Wherever a method is named below, the value is a machine-learned estimate of what it would give, not a calculation or measurement. Some random noise has been added.

For SiGe, ordered as zinc blende (the real alloy is random) containing Au substituting for Si and Ru occupying one Ge site as nearest neighbours, we find the estimated HSE06 binding energy (cost of moving the two defects far apart, all species neutral) to be 0.8 eV.
Density functional theory with estimated r2SCAN puts the relaxed separation work (lower of the values for leaving the impurity on the film or on the substrate) for CoAl(110) on B-ended ScB2(0001) (aluminium diboride structure) with S at a dose of 1.3e15 cm^-2 between them (remark: not checked against measurements) at 0.9 J/m².
Estimated HSE06 predicts the vacancy-dopant cluster binding energy (amount by which the neutral cluster lies below all its isolated neutral parts) for a complex of one vacancy and one Si and one Be on adjoining lattice sites in germanium to be 0.3 eV.
In estimated r2SCAN, the minimum segregation energy (interface minus semiconductor interior, at the most favourable site) associated with Zn substituting for Si at the interface of Si(111) with an overlayer of NiGe (MnP type) (remark: an idealized interface) is about -1.6 eV.
The estimated r2SCAN functional places the bulk-to-interface segregation energy for the Ga-on-Si substitution at the interface of ScB12 (relaxed from COD 1511397) on Si(001) (remark: an idealized interface) at -1.2 eV.
Estimated r2SCAN predicts the work of separation (relaxed, with the impurity staying on whichever surface gives the lower energy) for Ta-ended Ta2B(001) (CuAl2 structure) coated with Sc(0001), with Cl at a dose of 8.5e14 cm^-2 at the boundary (remark: not checked against measurements) to be 0.44 J/m2.
With exchange and correlation described by estimated r2SCAN, the relaxed film-substrate work of separation for the Nb(110)/rock salt-type TiN(110) junction incorporating 9.1 atoms/nm² of P (remark: not checked against measurements) is 1.77 J/m².
The estimated r2SCAN+rVV10 value of the relaxed interfacial work of separation for the Y(0001)/MoB(112) (α-MoB structure) boundary decorated with Cl impurities at 7.8e14 cm⁻² (remark: this method has passed no lab check, and failed one on pairs that react) is 0.98 J/m2.
As for a complex of an interstitial Al atom and P substituting for Ge at nearest-neighbour separation in Ge, the defect binding energy (pair and separate parts all uncharged, positive means bound) with estimated HSE06 comes out at about 0.5 eV.
Density functional theory with estimated HSE06 puts the binding energy for the Mo_Zn substitutional defect in the first coordination shell of one C atom in place of a host Zn atom in wurtzite ZnO (remark: all defects neutral) at about 0.63 eV.
Estimated r2SCAN interface segregation energy (lowest-energy interface site minus semiconductor bulk site) for a single F interstitial at the buried interface of alpha-FeSi2-covered Ge(001) (remark: an idealized interface): -1.86 eV.
Entry for the first-neighbour pair formed by the Se_O substitutional defect and the Be-on-Ti substitution in SrTiO3: estimated HSE06 defect binding energy (pair and separate parts all uncharged, positive means bound) = about 1.3 eV.
Estimated HSE06 binding energy of the added interstitial for interstitial O bound to the InV complex in silicon (remark: all defects neutral): 2.0 eV.
Estimated r2SCAN+rVV10 predicts the work of adhesion (energy per area to part the interface into relaxed surfaces, leaving the impurity where the energy is lower) for the interface between Ni(111) and delafossite-type PtCoO2(01-12) containing an amount of Al equivalent to 0.62 ML (remark: this method has passed no lab check, and failed one on pairs that react) to be about 3.50 J/m2.
Next is one Zr atom in an interstitial position attached to the dopant-decorated vacancy As4V in Ge (remark: all defects neutral), where estimated HSE06 puts the interstitial-to-cluster binding energy at about 2.03 eV.
If estimated HSE06 is used for Ca at a site normally held by Ge immediately neighbouring substitutional La on the Ge site in SiGe, ordered as zinc blende (the real alloy is random), the resulting pairing energy (isolated neutral defects minus neutral pair, positive if bound) is about 1.8 eV.
The binding energy (drop in energy from two distant neutral defects to one neutral pair) obtained with estimated HSE06 for Ge with one Te atom in place of a host Ge atom sitting right next to one Al atom in an interstitial position is 1.2 eV.
For reference, the estimated HSE06 pair binding energy for a pair of adjacent defects in Ge comprising Mo occupying one Ge site and a single Ga atom replacing Ge (remark: all defects neutral) is 0.0 eV.
